Learned estimates of DFT results (not first-principles results)

According to ML-r2SCAN, GdHoO<sub>3</sub> [Pnma, No. 62] (remark: 4f levels left out) has a predicted bandgap of 4.65 eV.

At the ML-r2SCAN level, KBa<sub>2</sub>FeNb<sub>2</sub>O<sub>9</sub> [P-42m, No. 111] shows a predicted bandgap of 1.55 eV.

At the ML-r2SCAN level, Mn<sub>3</sub>V<sub>4</sub>NiRu [F-43m, No. 216] shows a predicted bandgap of 0.00 eV.

At the ML-r2SCAN level, Ba<sub>6</sub>Ca<sub>2</sub>Ge<sub>2</sub>PN<sub>7</sub> [P-1, No. 2] shows a predicted bandgap of 1.24 eV.